Surrogate-model predictions

With ML-estimated r²SCAN+rVV10, we obtain for a cubic NbIr3(110)/tetragonal CuInS2(110) junction (remark: this method failed a lab check: work of separation) an ideal work of separation of 2.84 J/m².
With ML-estimated r²SCAN+rVV10, we obtain for an orthorhombic LaYO3(110)/orthorhombic OsP2(001) junction an ideal work of separation of 1.6 J/m².
With ML-estimated r²SCAN+rVV10, we obtain for a cubic V3Si(110)/orthorhombic Sc2Se3(001) junction (remark: this method failed a lab check: work of separation) an ideal work of separation of 2.34 J/m².
With ML-estimated r²SCAN+rVV10, we obtain for R-3c AlF3(0001) on Pn-3m SiC2N4(111) an ideal work of separation of 1.04 J/m².
Calculations on F-43m CdTe(111)B on R-3m Sr3P2O8(0001) with ML-estimated r²SCAN+rVV10 yield an ideal work of separation of 0.49 J/m².
Calculations on P-3m1 Ta2C(0001) on Pm-3m HoTl(111) with ML-estimated r²SCAN+rVV10 yield an ideal work of separation of 3.19 J/m².
Calculations on a tetragonal CuPN2(100)/hexagonal WSe2(0001) junction with ML-estimated r²SCAN+rVV10 yield an ideal work of separation of 0.55 J/m².
Calculations on Pm-3m MgPd(110) on P-3m1 SiTe2(10-10) with ML-estimated r²SCAN+rVV10 yield an ideal work of separation of 1.36 J/m².